Surrogate-model predictions

| formula | functional | remark | work of separation W_sep [J m⁻²] |
|---|---|---|---|
| α-Ti3SiC2(10-12) on cubic PbSe(100) | ML-predicted r2SCAN+rVV10 | this method failed a lab check: work of separation | 1.17 |
| tetragonal TaAs(103) on orthorhombic Ni2Ge(100) | ML-predicted r2SCAN+rVV10 | - | 2.25 |
| Fm-3m CsF(100) on R-3m Sb2Te2Se(0001) | ML-predicted r2SCAN+rVV10 | - | 0.18 |
| hexagonal Ru2B3(10-11) on cubic Mg2Ge(110) | ML-predicted r2SCAN+rVV10 | this method failed a lab check: work of separation | 2.52 |
| Im-3m Nb(100) on I41/amd ScVO4(110) | ML-predicted r2SCAN+rVV10 | this method failed a lab check: work of separation | 2.14 |
| Pb(111)/Ti5Si3(10−10) interface | ML-predicted r2SCAN+rVV10 | this method has passed no lab check, and failed one on pairs that react | 1.58 |
| R-3m B(11-20) on P4mm BaTiO3(110) | ML-predicted r2SCAN+rVV10 | - | 2.01 |
| tetragonal Pd4S(110) on tetragonal MnIr(112) | ML-predicted r2SCAN+rVV10 | - | 3.88 |